Mg3In3Zn2Ga (P-62m) by ML-DFT (r2SCAN) -> formation energy from the elements 0.0 eV per atom
InRh₂W (P4/mmm, no. 123) by ML-DFT (r2SCAN) -> formation energy from the elements -0.3 eV per atom
Au₅Ca₂Ga₂ (P4/mmm, no. 123) by ML-DFT (r2SCAN) -> formation energy from the elements -0.6 eV per atom
AgAuIr₈Y₁₀ (P1, no. 1) by ML-DFT (r2SCAN) -> formation energy from the elements -0.8 eV per atom